According to ML-r2SCAN+D3, Se-Si-Ge glass (9 at.% Si and 2 at.% Ge, balance Se) (remark: a learned potential made the glass) has a formation energy of -0.1 eV/atom.
According to ML-r2SCAN+D3, Si-Te-As-Se glass (35 at.% Te, 24 at.% As and 6 at.% Se, balance Si) (remark: a learned potential made the glass) has a formation energy of 0.0 eV/atom.
According to ML-DFT (r2SCAN), titanium scandium silicon oxide glass (Ti0.6Sc0.36Si0.04O1.82) (remark: a learned potential made the glass) has a formation energy of -3.0 eV/atom.
According to ML-DFT (r2SCAN), silicon titanium aluminum oxide glass (Si0.62Ti0.2Al0.18O1.91) (remark: a learned potential made the glass) has a formation energy of -3.0 eV/atom.
At the ML-r2SCAN+D3 level, Se-As-Sb-Si glass (18 at.% As, 15 at.% Sb and 10 at.% Si, balance Se) (remark: a learned potential made the glass) shows a formation energy of -0.2 eV/atom.
At the ML-r2SCAN+D3 level, Se-Te-Si glass (15 at.% Te and 15 at.% Si, balance Se) (remark: a learned potential made the glass) shows a formation energy of -0.1 eV/atom.
At the ML-DFT (r2SCAN) level, yttrium tantalum silicon aluminum oxide glass (Y0.45Ta0.24Si0.23Al0.08O1.855) (remark: a learned potential made the glass) shows a formation energy of -3.3 eV/atom.
At the ML-r2SCAN+D3 level, Te-Se-As glass (34 at.% Se and 28 at.% As, balance Te) (remark: a learned potential made the glass) shows a formation energy of 0.1 eV/atom.
At the ML-r2SCAN+D3 level, amorphous Ge33Sb15S52 (remark: a learned potential made the glass) shows a formation energy of -0.2 eV/atom.
At the ML-DFT (r2SCAN) level, amorphous Si47Sc29Ge14Ta10 oxide (remark: a learned potential made the glass) shows a formation energy of -3.0 eV/atom.
At the ML-DFT (r2SCAN) level, Si23.7Sr16.6Ti1.2O42.7N15.8 glass (remark: a learned potential made the glass) shows a formation energy of -2.6 eV/atom.
At the ML-r2SCAN+D3 level, Te-S-Ge-Ga glass (36 at.% S, 14 at.% Ge and 8 at.% Ga, balance Te) (remark: a learned potential made the glass) shows a formation energy of -0.2 eV/atom.
At the ML-r2SCAN+D3 level, Se-Ga-Sb-As glass (18 at.% Ga, 9 at.% Sb and 6 at.% As, balance Se) (remark: a learned potential made the glass) shows a formation energy of -0.3 eV/atom.
According to ML-r2SCAN+D3, amorphous As11Ga4Te46S39 (remark: a learned potential made the glass) has a formation energy of 0.0 eV/atom.
According to ML-DFT (r2SCAN), Si29.6Ta4.8O54.5N11.2 glass (remark: a learned potential made the glass) has a formation energy of -2.5 eV/atom.
According to ML-r2SCAN+D3, Se-Ge-Te-Sb glass (26 at.% Ge, 21 at.% Te and 4 at.% Sb, balance Se) (remark: a learned potential made the glass) has a formation energy of -0.1 eV/atom.